{"compound": "orthorhombic AlNi2Pt5Si7", "space_group": "Pmm2, orthorhombic", "method": "ML-r2SCAN", "bulk modulus B_0 [GPa]": 185}